{"formula": "tetragonal Zn5MgBa4", "sg": "P4/mmm", "xc": "ML-r²SCAN", "solar-weighted absorptance of an optically thick sample [%]": 33.1}
{"formula": "Fe2CdGa", "sg": "P4/mmm", "xc": "ML-r²SCAN", "solar-weighted absorptance of an optically thick sample [%]": 41.9}